README: all listed values are machine-learned estimates of what the stated method would give and should not be cited as calculations or measurements. Some random noise has been added.

Our ML-estimated r2SCAN+rVV10 estimate of the relaxed separation energy per unit area for the Pt(001)/Pd-ended delafossite-type PdCoO2(0001) boundary decorated with 6.1 atoms/nm² of N (remark: this method has passed no lab check, and failed one on pairs that react) is 3.3 J/m2.
In the ML-estimated r2SCAN description of NbN on Si(001) with Ge at a site normally held by Si at the interface (remark: an idealized interface), the interface segregation energy is -0.4 eV.
With the ML-estimated HSE06 functional, the neutral binding energy (referenced to the two isolated neutral defects, positive if pairing is favoured) for Ge on a host lattice site immediately neighbouring substitutional Mn in silicon works out to 0.4 eV.
Here the interstitial trapping energy for the defect in Si (Fd-3m) made by adding a single Na interstitial to a vacancy whose nearest neighbours include two Te (remark: all defects neutral) is given by ML-estimated HSE06 as about 2.2 eV.
With ML-estimated HSE06, the defect-pair binding energy for a single B atom replacing Si and substitutional Pd on the Si site in adjacent positions in the Si2N2O lattice (remark: all defects neutral) is 1.92 eV.
Applied to a single Ba atom replacing Ga and a vacant P site side by side in GaP (F-43m) (remark: all defects neutral), ML-estimated HSE06 gives the pairwise binding energy as 4.2 eV.
Property: relaxed work of separation; system: scheelite-type BaWO4(001) coated with In(101), with Ti impurities at 1.0e15 cm⁻² at the boundary (remark: not checked against measurements); ML-estimated r2SCAN value: 1.1 J/m2.
If ML-estimated r2SCAN+rVV10 is used for the Cu(111)/Ru-ended caesium chloride-type RuSi(111) stack with an amount of H equivalent to 0.11 ML between the layers (remark: this method has passed no lab check, and failed one on pairs that react), the resulting interfacial work of separation is 3.0 J/m².
With ML-estimated HSE06, the interstitial binding energy (relative to the existing neutral cluster and a distant neutral interstitial, positive if bound) for a single P3V defect in Si (Fd-3m) with the Co_i defect attached is 3.50 eV.
ML-estimated r2SCAN | a single Te atom replacing Si at the interface of Si(001) with an overlayer of LaSn3 (remark: an idealized interface) | interfacial segregation energy | -2.3 eV
The ML-estimated r2SCAN+rVV10 value of the film-substrate work of separation (including relaxation, with the impurity remaining on the surface where it is more stable) for the Au(001)/Al-ended Nb2AlC(0001) (211 MAX structure) junction incorporating 1.3e15 P atoms per square centimetre (remark: this method has passed no lab check, and failed one on pairs that react) is 1.3 J/m².
The value we adopt for the ML-estimated HSE06 neutral-pair binding energy of SiGe (F-43m) with substitutional Ru on the Ge site sitting right next to Nb at an interstitial site is 1.8 eV.
Entry for substitutional Sb at the interface of ZrMo2 on SiGe(001) (remark: an idealized interface): ML-estimated r2SCAN interface segregation energy (lowest-energy interface site minus semiconductor bulk site) = -0.6 eV.
